A fitted model's guesses for real and hypothetical materials (not simulated directly)

Calculations on Va_Si (q = 0) in MgBaSi (space group Pnma) (under silicon-rich conditions) with ML-r2SCAN yield a formation energy of 2.04 eV.
With ML-r2SCAN, we obtain for a neutral Mn vacancy in Mn14Al35In5Mo2 (space group P21/m) (Mn-rich) a formation energy of 0.81 eV.